Neural-network predictions for materials that may not exist (not calculations)

We ran ML-r²SCAN on neutral V_Rh in monoclinic La6Rh2Ir in P2_1/c (Rh-rich chemical potentials) and found that its unrelaxed formation energy is 2.31 eV.
We ran ML-r²SCAN on neutral V_Sn in orthorhombic CaIrSn2 in Cmcm (Sn-rich chemical potentials) and found that its unrelaxed formation energy is 2.42 eV.
We ran ML-r²SCAN on a neutral Ge vacancy in SrMgGe in P-62m (Ge-rich) and found that its unrelaxed formation energy is 2.95 eV.
We ran ML-r²SCAN on neutral V_Al in orthorhombic CaAl4O7 in Pmn2_1 (Al-rich chemical potentials) and found that its unrelaxed formation energy is 13.8 eV.